At the ML-DFT-r2SCAN level, tetragonal RaLi7LaN4(101) surface (space group P-4, #81) shows an ionization energy of 2.1 eV. According to ML-HSE06 with spin–orbit coupling, the Al0.1875Ga0.8125As0.0625Sb0.9375/In0.625Al0.375As0.75Sb0.25 interface (substrate: InP(001)) (remark: this method failed a lab check) has a hole barrier from the first layer into the second of 0.5 eV. According to an ML model of a dielectric-dependent hybrid with spin–orbit coupling, the β-Ga2O3/β-(Al0.75Ga0.25)2O3 interface (substrate: β-Ga2O3(001)) (remark: this method failed a lab check) has an electron barrier from the first layer into the second of 1.3 eV. At the ML model of a dielectric-dependent hybrid with spin–orbit coupling level, the β-(Al0.625Ga0.375)2O3/β-(Al0.75Ga0.25)2O3 interface (substrate: β-Al0.75Ga1.25O3(010)) (remark: this method failed a lab check) shows a hole barrier from the first layer into the second of 0.1 eV. According to ML-r2SCAN+rVV10, amorphous S-In-Ge (10 at.% In and 8 at.% Ge, balance S) (remark: a learned potential made the glass) has a formation energy of -0.1 eV/atom. At the ML-evGW0 level, cubic Zn3MgSe4 (space group P-43m, #215) shows a predicted band gap of 3.3 eV. According to ML-DD-RSH-CAM, an oxygen monovacancy (V_O) in trigonal La4Al4TeSe3O24 (space group P-31c, #163) (remark: further charges may be stable) has a transition level above valence band (+1/0) of 3.0 eV. At the ML-HSE06 with spin–orbit coupling level, the InAs/InAlP (In fraction 0.8125) interface (substrate: InP(110)) (remark: this method failed a lab check) shows an electron barrier from the first layer into the second of 0.6 eV. At the ML-DFT-HSE06 level, amorphous SiTiON (27.2 at.% Si, 8.1 at.% Ti, 52.3 at.% O and 12.3 at.% N) (remark: a learned potential made the glass) shows a predicted gap with tail states of 3.3 eV. According to ML-DFT-HSE06, CsTlZnB2O5 (space group P1) has a predicted band gap of 4.7 eV. At the ML-DFT-r2SCAN level, amorphous tin magnesium gallium oxide (Sn0.84Mg0.14Ga0.02O1.85) (remark: a learned potential made the glass) shows a static dielectric constant of 14. According to ML-DFT-r2SCAN, cubic Pd2MnAl(331) surface (space group Fm-3m, #225) has a work function of 4.3 eV.